1. a-La0.6Si0.4O1.7/GaN gate stack: ML-r2SCAN with hybrid band edges (remark: a learned potential made the glass; this method failed a lab check) electron barrier 2.56 eV
2. a-Tm0.7La0.3O1.5/ML MoSe2 gate stack: ML-r2SCAN with hybrid band edges (remark: a learned potential made the glass; this method failed a lab check; 4f levels left out) electron barrier 3.13 eV
3. a-B2Hf2O7/SiGe3 gate stack: ML-r2SCAN with hybrid band edges (remark: a learned potential made the glass; this method failed a lab check) electron barrier 2.89 eV
4. a-GaAlO3/GaN gate stack: ML-r2SCAN with hybrid band edges (remark: a learned potential made the glass; this method failed a lab check) electron barrier 1.29 eV
5. a-Si0.8Tb0.2O1.9/GaN gate stack: ML-r2SCAN with hybrid band edges (remark: a learned potential made the glass; this method failed a lab check; 4f levels left out) electron barrier 3.55 eV
6. a-Ta0.8Lu0.2O2.3/4H-SiC gate stack: ML-r2SCAN with hybrid band edges (remark: a learned potential made the glass; this method failed a lab check) electron barrier 0.35 eV
7. a-ErLaO3/InAs gate stack: ML-r2SCAN with hybrid band edges (remark: a learned potential made the glass; this method failed a lab check; 4f levels left out) electron barrier 3.24 eV
8. a-Zr0.7Al0.3Te1.13N0.48/GaN gate stack: ML-r2SCAN with hybrid band edges (remark: a learned potential made the glass; this method failed a lab check) electron barrier 0.76 eV
9. amorphous Zr0.7Ca0.3O1.7 on GaN: ML-r2SCAN with hybrid band edges (remark: a learned potential made the glass; this method failed a lab check) electron barrier 1.63 eV
10. a-GeO1.71N0.19/ML WSe2 gate stack: ML-r2SCAN with hybrid band edges (remark: a learned potential made the glass; this method failed a lab check) electron barrier -0.24 eV
11. amorphous La0.9Mg0.1O1.45 on GaAs: ML-r2SCAN with hybrid band edges (remark: a learned potential made the glass; this method failed a lab check) electron barrier 1.98 eV
12. a-B0.6Hf0.4O1.7/GaAs gate stack: ML-r2SCAN with hybrid band edges (remark: a learned potential made the glass; this method failed a lab check) electron barrier 2.91 eV
13. a-Hf0.6Tb0.4O1.31N0.33/4H-SiC gate stack: ML-r2SCAN with hybrid band edges (remark: a learned potential made the glass; this method failed a lab check; 4f levels left out) electron barrier 0.22 eV
14. a-Al0.5Hf0.5O1.27N0.32/ML MoSe2 gate stack: ML-r2SCAN with hybrid band edges (remark: a learned potential made the glass; this method failed a lab check) electron barrier 1.70 eV
15. amorphous Ti0.7Si0.3O2 on InAs: ML-r2SCAN with hybrid band edges (remark: a learned potential made the glass; this method failed a lab check) electron barrier 2.48 eV
16. a-Tm0.8La0.2S1.29N0.14/GaN gate stack: ML-r2SCAN with hybrid band edges (remark: a learned potential made the glass; this method failed a lab check; 4f levels left out) electron barrier 0.91 eV
17. amorphous Zr0.9Hf0.1O2 on GaN: ML-r2SCAN with hybrid band edges (remark: a learned potential made the glass; this method failed a lab check) electron barrier 1.33 eV
18. a-Hf0.8Ti0.2O2/Si gate stack: ML-r2SCAN with hybrid band edges (remark: a learned potential made the glass; this method failed a lab check) electron barrier 0.96 eV
19. a-AlO1.29N0.14/GaP gate stack: ML-r2SCAN with hybrid band edges (remark: a learned potential made the glass; this method failed a lab check) electron barrier 1.61 eV
20. a-Hf0.8Al0.2O1.38N0.35/Si gate stack: ML-r2SCAN with hybrid band edges (remark: a learned potential made the glass; this method failed a lab check) electron barrier 1.19 eV
21. a-Hf0.8B0.2O1.63N0.18/SiGe3 gate stack: ML-r2SCAN with hybrid band edges (remark: a learned potential made the glass; this method failed a lab check) electron barrier 2.24 eV
22. a-Ge0.6Ga0.4O1.5/GaN gate stack: ML-r2SCAN with hybrid band edges (remark: a learned potential made the glass; this method failed a lab check) electron barrier 0.69 eV
23. amorphous Be0.7Si0.3O1.3 on InGaAs2: ML-r2SCAN with hybrid band edges (remark: a learned potential made the glass; this method failed a lab check) electron barrier 4.29 eV
24. a-Ho0.6Mg0.4O0.79N0.34/GaN gate stack: ML-r2SCAN with hybrid band edges (remark: a learned potential made the glass; this method failed a lab check; 4f levels left out) electron barrier 0.67 eV
25. amorphous Sr0.6P0.4O1.6 on 4H-SiC: ML-r2SCAN with hybrid band edges (remark: a learned potential made the glass; this method failed a lab check) electron barrier 1.67 eV
26. a-Si0.8Ti0.2O1.22N0.52/4H-SiC gate stack: ML-r2SCAN with hybrid band edges (remark: a learned potential made the glass; this method failed a lab check) electron barrier 1.10 eV
27. a-Lu0.8Si0.2O0.97N0.42/ML WS2 gate stack: ML-r2SCAN with hybrid band edges (remark: a learned potential made the glass; this method failed a lab check) electron barrier 2.42 eV
28. a-Hf0.8Si0.2O1.45N0.36/GaN gate stack: ML-r2SCAN with hybrid band edges (remark: a learned potential made the glass; this method failed a lab check) electron barrier 1.74 eV
29. a-Hf0.5Y0.5O1.07N0.46/4H-SiC gate stack: ML-r2SCAN with hybrid band edges (remark: a learned potential made the glass; this method failed a lab check) electron barrier 0.04 eV
30. a-BaO2/ML WSe2 gate stack: ML-r2SCAN with hybrid band edges (remark: a learned potential made the glass; this method failed a lab check) electron barrier 2.48 eV
31. amorphous P2Zr2O9 on monolayer WSe2: ML-r2SCAN with hybrid band edges (remark: a learned potential made the glass; this method failed a lab check) electron barrier 1.27 eV
32. amorphous Zr0.9Nb0.1O1.49N0.37 on monolayer WS2: ML-r2SCAN with hybrid band edges (remark: a learned potential made the glass; this method failed a lab check) electron barrier 0.94 eV